Machine-learning estimates, not calculations

Lu migration by the interstitial mechanism in BN (P63/mmc) (hexagonal, charge +1) was studied in ML-predicted DFT-r2SCAN, where its migration barrier equals 0.4 eV.
Within ML-predicted DFT-r2SCAN, the La–vacancy pair moving on the Al sublattice in AlAs (q = -3) is found to have a migration barrier of 2.34 eV.